Surrogate-model predictions

Compound  Theory  Work of separation [J/m²]
Rb2Se(110) (Fm-3m)/BaTiO3(11-20) (R3m) stack  ML-r2SCAN+rVV10  0.77